Neural-network predictions for possibly hypothetical materials (not calculations)

| Compound | Symmetry | Case | Theory | Remark | Result |
|---|---|---|---|---|---|
| amorphous Ge51B46Zr3 oxide | - | - | ML-r2SCAN+rVV10 | a learned potential made the glass | formation energy per atom -2.12 eV atom⁻¹ |
| melt-quenched amorphous Se39Ge30Si21Te10 | - | - | ML-r2SCAN+D3 | a learned potential made the glass | formation energy per atom -0.10 eV atom⁻¹ |
| ZnNiRuO4 | P4_122 | point defect V_Ni^×, Ni-rich | ML-r²SCAN | - | energy of formation 2.58 eV |
| R-3c ZnCO3(10-14) on P3121 Te(10-10) | - | - | ML-r2SCAN+rVV10 | this method failed a lab check | interfacial work of separation 0.31 J m-2 |
| amorphous Si66Sr28La6 oxynitride with 12% N | - | - | ML-HSE06 | a learned potential made the glass | estimated bandgap with tail states 4.69 eV |
| Mn5La4Ag6 | P4_2/n | (100)-oriented surface | ML-r²SCAN | - | vacuum work function 3.16 eV |
| MgBeSi2N4 | I-4 | - | ML-r2SCAN+rVV10 | - | bulk elastic modulus 208 GPa |
| InGaAs (In fraction 0.9375)/In0.0625Al0.4375Ga0.5As0.25Sb0.75 heterostructure, (001) orientation, at the in-plane lattice constant of In0.375Al0.625As | - | - | ML-HSE06 with spin–orbit coupling | this method failed a lab check | valence band offset E_v(In0.9375Ga0.0625As) − E_v(In0.0625Al0.4375Ga0.5As0.25Sb0.75) -0.39 eV |
| KNa4Ca4V4O16F | I-4 | - | ML-r²SCAN | - | bulk elastic modulus 71 GPa |
| melt-quenched amorphous B0.86Sr0.14O0.76N0.45 | - | - | ML-r2SCAN with HSE06's shift | a learned potential made the glass; this method failed a lab check | estimated optical band gap (Tauc) 5.19 eV |
| Sc4CoNi2Te4 | P-31m | - | ML-r2SCAN+rVV10 | - | E_form -0.91 eV atom⁻¹ |
| lutetium orthotantalate | C2/c | point defect V_O | ML-DD-RSH-CAM | further charges may be stable | trap level E_t − E_v (0/-) 5.95 eV |
| melt-quenched amorphous B2O3-SnO2 (31.9 mol% SnO2, balance B2O3) | - | - | ML-r²SCAN | a learned potential made the glass | DC dielectric constant 5.30 |
| NbSe2(0001)/hexagonal BN(0001) interface | - | - | ML-r2SCAN+rVV10 with HSE06 band edges | this method failed a lab check | n-type Schottky barrier 4.31 eV |
| Pb(001) on Ta3N5(110) | - | - | ML-r2SCAN+rVV10 with HSE06 band edges | - | n-type Schottky barrier 0.28 eV |
| AgInSe2(101)/rhombohedral Al2O3(0001) heterojunction | - | - | ML-r2SCAN+rVV10 with HSE06 band edges | - | valence band offset E_v(AgInSe2) − E_v(Al2O3) 2.21 eV |